Estimates for ideal, clean interfaces

Pnnm InS(010) on C2/m HgCdO2(11-1) | ML-estimated r2SCAN+rVV10 | interface separation energy: 0.8 J m⁻²